# Predictions of a model fitted to DFT for known or invented materials (not simulated directly)

| Formula | Method | Unrelaxed work of separation [J/m²] |
|---|---|---|
| monolayer h-BN supported on ZrC (100) | ML-r2SCAN+rVV10 | 0.36 |